- Ge2SiS4 (P2_1/c, #14): ML-r²SCAN+rVV10 mean electron effective mass 0.88 electron masses
- Y2MnO5 (C2/c, #15): ML-r²SCAN+U mean electron effective mass 2.8 electron masses
- SrTbMgH7 (P-1, #2): ML-r²SCAN mean electron effective mass 0.93 electron masses
- Ag5C4Br5N4F2 (Cm, #8): ML-r²SCAN+rVV10 mean electron effective mass 0.77 electron masses